- molybdenum diselenide (0001) [P63/mmc] with a nickel disilicide (110) [Fm-3m] overlayer: ML-r2SCAN+rVV10 interface dipole 0.04 eV
- RuAl2(111) [Fddd] with a Sr3GaN3(10-11) [P63/m] overlayer, coincidence cell 3: ML-r2SCAN+rVV10 interface dipole -2.70 eV
- gallium arsenide (110) [F-43m] with a nickel monoboride (111) [Cmcm] overlayer, coincidence cell 2: ML-r2SCAN+rVV10 interface dipole 0.86 eV
- germanium disulfide (001) [P21/c] with a protactinium pentachloride (11-1) [C2/c] overlayer: ML-r2SCAN+rVV10 interface dipole 0.27 eV
- KPrTe2(10-14) [R-3m] with an Yb3Si5(10-10) [P-62m] overlayer: ML-r2SCAN+rVV10 interface dipole 0.24 eV
- silver aluminum sulfide (103) [I-42d] with a zirconia(110) [P21/c] overlayer: ML-r2SCAN+rVV10 interface dipole -2.39 eV
- silver gallium sulfide (101) [I-42d] with a FeCo(110) [Pm-3m] overlayer: ML-r2SCAN+rVV10 interface dipole 0.12 eV
- copper indium sulfide (101) [I-42d] with a copper(111) [Fm-3m] overlayer: ML-r2SCAN+rVV10 interface dipole -0.10 eV
- Ba2OTe(001) [P4/nmm] with a copper germanium telluride (121) [Imm2] overlayer: ML-r2SCAN+rVV10 interface dipole 1.18 eV
- KTbS2(0001) [R-3m] with a lanthanum oxyfluoride (101) [P4/nmm] overlayer: ML-r2SCAN+rVV10 interface dipole 0.92 eV
- Bi2Se3O10(100) [C2/c] with an ytterbium(100) [Fm-3m] overlayer, coincidence cell 2: ML-r2SCAN+rVV10 interface dipole -2.56 eV
- zinc aluminate (110) [Fd-3m] with a Ca3PN(110) [Pm-3m] overlayer, coincidence cell 4: ML-r2SCAN+rVV10 interface dipole -1.92 eV
- Fm-3m CdO(100) on I4/mmm Ba2ZrO4(001): ML-r2SCAN+rVV10 interface dipole 1.33 eV
- sodium antimonide (0001) [P63/mmc] with a rubidium auride (110) [Pm-3m] overlayer: ML-r2SCAN+rVV10 interface dipole 0.02 eV
- boron nitride (0001) [P63/mmc] with a germanium dioxide (100) [P42/mnm] overlayer: ML-r2SCAN+rVV10 interface dipole 0.21 eV
- Mg2NF(101) [I41/amd] with a SrSn(001) [Cmcm] overlayer, coincidence cell 2: ML-r2SCAN+rVV10 interface dipole 0.92 eV